# Estimates from a network trained on simulations for real and hypothetical materials (not first-principles results)

[ML-r2SCAN+U] Fe2Ti3W(VO4)6 (P1): K_0 = 143 GPa
[an ML model of a learned potential] melt-quenched amorphous tellurium lanthanum scandium oxynitride (La/(Te+La+Sc) = 0.22, Sc/(Te+La+Sc) = 0.18, N/(N+O) = 0.37): mass density (ρ) = 5.01 g cm⁻³
[ML-DFT (r2SCAN)] rhombohedral Al1 C1 V2(11-20) (R3m): work function Φ = 3.79 eV
[ML-DFT (r2SCAN)] NaGa4 (Im-3m), (110) surface: r2SCAN-calculated adsorption energy E_ads for OH = -0.95 eV
[ML-DFT (r2SCAN)] triclinic H6 La1 Ru1 (P1): average electron effective mass = 2.06 m_e
[an ML model of a dielectric-dependent hybrid+SOC] K₀.₅Na₀.₅TaO₃/AgSbO₃, strained to NaNbO₃ (001) (remark: this method failed a lab check): VBO (K₀.₅Na₀.₅TaO₃ relative to AgSbO₃) = -0.90 eV
[ML-r2SCAN+rVV10] amorphous Fe96Nb4 oxide (remark: a learned potential made the glass): elastic modulus = 103 GPa
[ML-r2SCAN+rVV10 with HSE06 band edges] Pnma SrSnO3(001) on F-43m GaAs(100), fit 2: VBO (SrSnO₃ relative to GaAs) = -3.19 eV
[ML-r2SCAN+U] monoclinic O4 S1 Sn1 (P2₁/c): elastic shear modulus = 18.4 GPa
[an ML model of the study of adsorption in HSE06+D4 (starting from r2SCAN's structures)] orthorhombic Ni5 Sc3(221) (Cmmm): ΔE_ads(CH₃) at the HSE06-D4 level = -0.12 eV
[ML-r2SCAN+rVV10] InGaSb₂(100) (P-4m2) [zincblende (110)] with a Mg₂NF(001) (I4₁/amd) overlayer (remark: this method failed a lab check): ideal work of separation = 0.48 J/m²
[ML-r2SCAN+rVV10 with HSE06 band edges] NiGe(011) (Pnma)/B₆P(10-11) (R-3m) (remark: this method failed a lab check): n-type Schottky barrier = 1.68 eV
[ML-hybrid DFT (HSE06)] orthorhombic Ga1 S2 Sb1 Se1 (Cmc2₁): predicted energy band gap = 2.04 eV
[ML-GW (G₀W₀@r2SCAN)] Ca6Sc4SeSO10 (Cc): predicted energy band gap = 4.69 eV
[ML-r2SCAN with HSE06 band edges] Ti₃Ga deposited on O-terminated diamond(111) (remark: this method failed a lab check): n-type Schottky barrier = 3.14 eV
[ML-hybrid DFT (HSE06)] orthorhombic Ca3 Hg1 O4 (Pmn2₁): high-frequency relative permittivity = 3.52